Machine-learning estimates, not calculations

ML-estimated HSE06 run on rutile SnO2 in P42/mnm, nearest-neighbour configuration of an interstitial Cu atom and the Ag-on-Sn substitution finished: energy released by the reaction Ag_Sn(-1) + Cu_i(+2) → Ag_Sn–Cu_i(+1) = 2.28 eV
ML-predicted HSE06 run on alpha-quartz GeO2 in P3121, F on O's site next to interstitial K finished: binding energy (positive if they attract) (Fermi level at the conduction band's bottom) = 0.34 eV
estimated HSE06 run on diamond, single B atom replacing C as a nearest neighbour of a single Li interstitial finished: binding energy (positive if they attract) (between neutral defects) = 6.13 eV
ML-HSE06 run on cubic CeO2, Ge on Ce's site next to interstitial Li finished: charge-conserving binding energy for Ge_Ce(-2) + Li_i(+1) → Ge_Ce–Li_i(-1) = 0.79 eV
surrogate HSE06 run on zincite (ZnO), substitutional Zr on the Zn site and the Li_i defect on neighbouring sites finished: energy released by the reaction Zr_Zn(+2) + Li_i(+1) → Zr_Zn–Li_i(+3) = -0.95 eV
estimated HSE06 run on 4H-SiC in P63mc, B on the Si sublattice adjacent to F at a site normally held by C finished: binding energy (Fermi level at mid-gap) = 2.22 eV
estimated HSE06 run on Cu2O in Pn-3m, complex of N at a site normally held by O and a single C interstitial at nearest-neighbour separation finished: binding energy (positive if they attract) (Fermi level at mid-gap) = 1.9 eV
ML-predicted HSE06 run on germanium, substitutional Hf on the Ge sublattice paired with a Sb_Ge substitution finished: binding energy evaluated at mid-gap = 0.13 eV
estimated HSE06 run on bixbyite In2O3 in Ia-3, nearest-neighbour pair of one Zn atom in place of a host In atom and Be at a site normally held by In finished: binding energy with the Fermi level at the conduction band's bottom = -0.28 eV
ML-estimated HSE06 run on β-Si3N4, Be on Si's site next to interstitial H finished: binding energy of the pair in charge state 0 = 1.49 eV
estimated HSE06 run on HfZrO4 in Pc, B_Zr substitution next to a vacant oxygen site, an ordered alloy finished: binding energy (attraction positive) for B_Zr(-1) + v_O(0) → B_Zr–v_O(-1) = 0.64 eV
ML-estimated HSE06 run on diamond cubic Si in Fd-3m, Au on the Si site paired with a Zn_Si substitution finished: binding energy (attraction positive) for Au_Si(0) + Zn_Si(0) → Au_Si–Zn_Si(0) = 1.68 eV
ML-estimated HSE06 run on InGaZnO4 in P2/m, complex of Sn in place of one Ga atom and Ta substituting for Zn, an ordered alloy finished: binding energy (positive if they attract) (Sn_Ga(+1) + Ta_Zn(+2) → Sn_Ga–Ta_Zn(+3)) = -0.58 eV
ML-predicted HSE06 run on zinc-blende GaAs, nearest-neighbour pair of the O_As substitutional defect and the Lu_Ga substitutional defect finished: complex binding energy, Lu_Ga(0) + O_As(-1) → Lu_Ga–O_As(-1) = 1.06 eV
ML-predicted HSE06 run on h-BN, F on N's site next to Na on B's site finished: complex binding energy, F_N(+2) + Na_B(-1) → F_N–Na_B(+1) = 5.29 eV
estimated HSE06 run on zinc-blende GaP, complex of zirconium replacing a gallium atom and a vacancy on the gallium site finished: energy lowering upon pairing, Zr_Ga(+1) + v_Ga(-2) → Zr_Ga–v_Ga(-1) = 1.07 eV
ML-HSE06 run on rhombohedral LaAlO3, Mo occupying one Al site and a single S atom replacing O side by side finished: binding energy (positive if they attract) (Fermi level at the conduction band's bottom) = 0.54 eV
ML-HSE06 run on w-AlN, Mo-on-Al substitution directly beside K at an interstitial site finished: pair binding energy at total charge +2 = -0.28 eV
ML-estimated HSE06 run on monoclinic Ga2O3, Mo-on-Ga substitution directly beside Fe at a site normally held by Ga finished: binding energy (attraction positive) for Fe_Ga(-1) + Mo_Ga(0) → Fe_Ga–Mo_Ga(-1) = 0.05 eV
ML-HSE06 run on monoclinic HfO2 in P21/c, 1NN complex of a single O vacancy with Na at an interstitial site finished: binding energy, neutral complex from neutral partners = 1.35 eV
ML-predicted HSE06 run on hexagonal La2O3, Mg_La-Se_O pair finished: binding energy of the neutral pair = 1.75 eV
surrogate HSE06 run on bixbyite Y2O3, N on O's site next to P on Y's site finished: binding energy (positive if they attract) (N_O(+3) + P_Y(+2) → N_O–P_Y(+5)) = 0.61 eV
estimated HSE06 run on tetragonal SrTiO3, Ba replacing a Ti atom next to a Cd atom occupying a Ti site finished: pair binding energy at total charge 0 = 0.48 eV
ML-HSE06 run on α-quartz SiO2, complex of C substituting for O and a Fe interstitial finished: binding energy of the -1 complex = 2.22 eV